Estimated by a model fitted to DFT

surrogate HSE06 run on wurtzite AlN (P63mc), Sc on Al's site next to Zr on Al's site finished: binding energy (Fermi level at the conduction band's bottom) = 0.58 eV
surrogate HSE06 run on α-quartz SiO2, nearest-neighbor pair of a N_O substitution and substitutional aluminum on the silicon sublattice finished: binding energy when E_F lies at the valence band's top = 3.19 eV
estimated HSE06 run on hexagonal La2O3 (P-3m1), nearest-neighbor pair of In on the La site and Ge replacing a La atom finished: binding energy of the pair in charge state -1 = 0.23 eV
ML-predicted HSE06 run on β-Ga2O3, La_Ga substitutional defect and Li occupying one Ga site side by side finished: fixed-charge binding energy for La_Ga(0) + Li_Ga(-2) → La_Ga–Li_Ga(-2) = 0.31 eV